Machine-learning estimates, not calculations

orthorhombic ZrGe$_{2}$(010)/tetragonal TaAs(001) stack by ML-r2SCAN+rVV10 => work of separation per unit area 4.39 J/m^2